Compound	Symmetry	Case	Method	ΔEf [eV]
rhombohedral SrAl3	R-3m	neutral Al monovacancy, Al-rich	ML-DFT-r2SCAN	0.96